Estimated by a model fitted to DFT

wurtzite GaN, Ca on Ga's site next to Mo on Ga's site by surrogate HSE06 (remark: shallow levels aren't counted) → CBM-referenced depth of ε(+1/0) 1.18 eV
HfZrO4 (Pc), Te_O substitution next to a H_i interstitial, an ordered alloy by ML-predicted HSE06 (remark: shallow levels aren't counted) → charge transition level (+7/+5) below the conduction band minimum 4.8 eV